Within ML-r2SCAN+rVV10, SiC₂N₆H₁₂Cl₆ (C2/m, No. 12) (remark: without LO-TO splitting) is found to have a top zone-centre optical mode of 3759 cm-1.

Within ML-HSE, substitutional C on the N site in Ga₂ZnGeN₄ (I4̄2m, No. 121) (remark: further charges may be stable) is found to have a (0/1-) defect level above the top of the valence band of 1.30 eV.

A neutral Sc vacancy defect in Ca₅Sc₂N₃ (R3̄m, No. 166) (scandium-rich environment) was studied in ML-r²SCAN, where its formation energy equals 3.47 eV.

GdAgH₂O (Pnma, No. 62) was studied in ML-r²SCAN, where its modulus of rigidity equals 30.0 GPa.